Properties predicted by machine learning for real and hypothetical materials.

compound, symmetry, method, intraband plasma frequency [eV]
ScBa₅Ag₄, "P4/mmm, No. 123", ML-r2SCAN meta-GGA, 3.09
Sc8B11, Imm2, ML-r2SCAN meta-GGA, 3.04
Sb₅As₃, "P6₃/mcm, No. 193", ML-r2SCAN+rVV10, 3.82
La₃NiP₅, "P-62m, No. 189", ML-r2SCAN meta-GGA, 3.10
VMnFe₂, "Cmm2, No. 35", ML-r2SCAN meta-GGA, 3.87
Ta₉Zn₈Co₈Rh₉, "I-4, No. 82", ML-r2SCAN meta-GGA, 1.78
Sr4Ti3Ru, Pmm2, ML-r2SCAN meta-GGA, 1.76
Bi₅Mg₃, "Cmmm, No. 65", ML-r2SCAN meta-GGA, 5.78